Within ML-r2SCAN, Ga₃GeSr₂ (Fmmm) is found to have a bare plasma frequency ωpl of 2.13 eV. Within ML-HSE06, Na₆O₆Te (112̄0) (R3̄) (from the bulk band edges) is found to have a VBM depth below vacuum of 4.71 eV. Within ML-r2SCAN, Rh and As on each other's sites in Te3As3Ru2Rh (R-3) (charge: 0) is found to have an energy cost of swapping two nearby atoms of 3.32 eV. Within ML-r2SCAN+rVV10 with HSE06 band edges, ruthenium diphosphide (010) [Pnnm]/yttrium oxide (110) [Ia3̄] is found to have a valence-band edge of the film above that of the substrate of 2.34 eV. Within ML-r2SCAN, AgAlCd₂S₄ (Pmn2₁) is found to have a static dielectric constant ε0 of 8.4. BBr₄Li (P4̄2c) was studied in ML-HSE06, where its predicted bandgap energy equals 5.79 eV. Within ML-r2SCAN with HSE06 band edges, substitutional Nb on the Ti site in O₂Ti (P2₁/c) (in the growth that favours it most) (remark: further charges may be stable) is found to have a formation energy with the Fermi level at midgap of -0.07 eV. Within ML-r2SCAN+rVV10 with HSE06 band edges, barium titanate (112̄0) [R3m]/barium magnesium tungstate (110) [Fm3̄m] is found to have a valence-band edge of the film above that of the substrate of 0.06 eV. AsCrF₆ (022̄1) (R3̄) was studied in ML-r2SCAN+rVV10, where its VBM depth below vacuum equals 7.44 eV. Within ML-r2SCAN+rVV10, Fd-3m HfW2(110) on Pa-3 SrN2O6(100) (remark: this method failed a lab check) is found to have an interface separation energy of 5.14 J/m^2. Within ML-r2SCAN, AuMg₄PtRh₂ (R3̄m) is found to have a predicted bandgap energy of 0.00 eV. Within ML-r2SCAN with HSE06's shift, amorphous Ti52Al20Ge15B13 oxide (remark: a learned potential made the glass; this method failed a lab check) is found to have a predicted Tauc gap energy ET of 4.22 eV. Within ML-r2SCAN, F₂Fe₂KNa (P2) (remark: without LO-TO splitting) is found to have a highest phonon wavenumber at q = 0 (without LO–TO splitting) of 429 cm-1. Within ML-r2SCAN, Ge₂OS₇Si₂ (I4₁/a) is found to have a rigidity modulus of 9.5 GPa. Within ML-r2SCAN+rVV10 with HSE06 band edges, Fd-3m Si(100) on R-3m LaSb5O12(10-14) is found to have a valence-band edge of the film above that of the substrate of 3.07 eV. Pm-3m TiIr3(100) on P63mc BeO(10-10) was studied in ML-r2SCAN+rVV10 (remark: this method failed a lab check), where its interface separation energy equals 1.49 J/m^2. a boron suboxide (101̄1) [R3̄m]/AgCd₂GaS₄(010) [Pmn2₁] stack was studied in ML-r2SCAN+rVV10 (remark: this method failed a lab check), where its interface separation energy equals 1.78 J/m^2. Within ML-r2SCAN, CaMg3S4 (I-42m) is found to have an average linear thermal expansion coefficient at 300 K of 5.3 ppm/°C. Within ML-HSE06, a Si vacancy in MgN₂Si (Pna2₁) (remark: further charges may be stable) is found to have a (0/+) CTL above the VBM of 1.98 eV. monolayer WSSe (Se side down) on Co(0001) was studied in ML-r2SCAN+rVV10, where its rigid work of separation equals 0.94 J/m^2. The (01-3) surface of KTlIn2Ta3WO12 (P-1) was studied in ML-r2SCAN, where its surface energy equals 0.91 J/m^2. a film of crystalline CdTc on amorphous zirconia was studied in ML-r2SCAN (remark: a learned potential made the glass; this method failed a lab check), where its effective work function equals 3.93 eV. R-3m RbLuSe2(0001) on P42/mnm ZnF2(100) was studied in ML-r2SCAN+rVV10 with HSE06 band edges, where its valence-band edge of the film above that of the substrate equals 5.65 eV. Within ML-r2SCAN, Ca₂IrSr (R3m) is found to have a predicted bandgap energy of 0.00 eV.